crystal; space group; system; functional; remark; result
amorphous S61Ge6Te33; -; -; ML-r2SCAN with HSE06's shift; "a learned potential made the glass; this method failed a lab check"; predicted Tauc gap 0.99 eV
ZrTeS4; P2/m; -; ML-r2SCAN+rVV10; without LO-TO splitting; highest zone-center phonon 329 cm-1
Mg2Ir5GaB2; P4/mbm; neutral V_B center, B-rich; ML-r2SCAN; -; formation energy 1.79 eV
Nb5Si3Ni22Sb7; P4/n; (102) surface; ML-r2SCAN; -; surface energy 1.49 J/m2
CaTiO3/CaHf0.5Sn0.5O3 heterojunction on a (001) PbTiO3 substrate; -; -; an ML model of a dielectric-dependent hybrid + SOC; this method failed a lab check; hole barrier from the first layer into the second 0.79 eV
PdIn2(112) surface; P4/nmm; -; ML-r2SCAN; -; work function 4.25 eV
ZrRhPdAl; P6_3mc; -; ML-r2SCAN; -; formation energy -0.90 eV/atom
LaScAu2; P4/mmm; -; ML-r2SCAN; -; formation energy -0.81 eV/atom
Si0.58Al0.42O1.049N0.494 glass; -; -; ML-r2SCAN; a learned potential made the glass; predicted gap with tail states 3.61 eV
Y3SbS2(010) surface; Immm; -; ML-r2SCAN; -; work function 2.77 eV
lutetium tellurate (Lu2TeO6); P2_12_12_1; Ti_O center; ML-r2SCAN with HSE06 band edges; further charges may be stable; transition level above valence band (+1/0) 3.47 eV
Ge(111) covered by YC2; -; -; ML-r2SCAN with HSE06 band edges; this method failed a lab check; electron barrier 0.44 eV
α-Ti2Be17(01-12) surface; -; -; ML-RPBE; -; adsorption energy of H by RPBE -0.89 eV
AlAs(110) (F-43m) with a BaMg2Bi2(10-11) (P-3m1) overlayer; -; -; ML-r2SCAN+rVV10 with HSE06 band edges; -; valence offset (film less substrate) 1.30 eV
TaAlAg3RuO8(11-1) surface; P-1; -; ML-r2SCAN; -; surface energy 0.98 J/m2
LaAsS4; I41/a; -; ML-G0W0 with spin-orbit coupling; -; predicted band gap 2.63 eV